Surrogate-model predictions

compound	method	work per unit area to separate the interface into two free surfaces [J/m²]
cubic Na2Te (111) on tetragonal Zr3GeO8 (103)	estimated r²SCAN+rVV10	0.9
tetragonal MoO2 (001) on cubic HfC (100)	estimated r²SCAN+rVV10	1.7